Machine-learning estimates, not calculations

Ge (Fd-3m), +1 state of Sn interstitial, diamond-cubic; ML-r2SCAN; long-range migration barrier 1.06 eV
β-Si3N4 (P63/m), first-neighbour pair formed by Na at an interstitial site and the Al_Si substitutional defect; surrogate HSE06; binding energy (positive if they attract) (Al_Si(-1) + Na_i(-1) → Al_Si–Na_i(-2)) -0.21 eV
4H-SiC (P63mc), fluorine substituting for carbon next to substitutional oxygen on the carbon sublattice; surrogate HSE06 (remark: shallow levels aren't counted); +5/+3 level, VBM-referenced 0.17 eV
cubic CdTe, first-neighbour pair formed by Y substituting for Cd and the Co interstitial; surrogate HSE06 (remark: shallow levels aren't counted); +2/+1 level relative to the VBM 1.46 eV
TiN, Ag on N moving with a neighbouring V_N, rock-salt; surrogate r2SCAN; migration barrier 3.46 eV
quartz-type GeO2, C_i(-2); estimated r2SCAN; kinetic barrier to long-range diffusion 1.95 eV
GaAs (F-43m), interstitial C with charge -2, zinc-blende; surrogate r2SCAN; migration barrier 1.21 eV
monoclinic HfO2 (P21/c), complex of Ta at a Hf site and a Ti_Hf substitution; ML-predicted HSE06 (remark: shallow levels aren't counted); +2/+1 level below the conduction band minimum 5.58 eV